To the reader: each result here is what a machine-learned model estimates the named functional would give, not a calculation or measurement. Some random noise has been added.

We report the ML-estimated r2SCAN film-substrate work of separation (including relaxation, with the impurity remaining on the surface where it is more stable) for a layer of TiN(001) on a substrate of LaAlO3(11-20) (rhombohedral perovskite structure) with H at an areal density of 11.1 nm^-2 sandwiched between them (remark: not checked against measurements) as 0.13 J/m2.
Evaluating the complex binding energy (sum of the two neutral formation energies minus that of the neutral pair) for the first-neighbour pair formed by an extra Cr atom between lattice sites and As occupying one O site in monoclinic ZrO2 with ML-estimated HSE06 gives 3.41 eV.
Turning to an interface between Yb and Si(110) containing the Mn interstitial (remark: an idealized interface), the ML-estimated r2SCAN segregation energy per dopant atom amounts to -1.6 eV.
The table lists the ML-estimated r2SCAN segregation energy (minimum dopant energy over interface sites minus its energy within the semiconductor) for the YZn/Si(110) interface with a single In atom replacing Si (remark: an idealized interface) as -1.3 eV.
Entry for an interface holding F at a dose of 5.3e14 cm^-2 between Al(001) and rock salt-type VN(001) (remark: this method has passed no lab check, and failed one on pairs that react): ML-estimated r2SCAN+rVV10 relaxed work of adhesion = 1.02 J/m2.
Note on Sr(111) on Ta2C(01-11) (anti-CdI2 structure) with B at 4.3 atoms per nm² between them (remark: this method has passed no lab check, and failed one on pairs that react): relaxed work of adhesion with ML-estimated r2SCAN+rVV10 is 2.4 J/m².
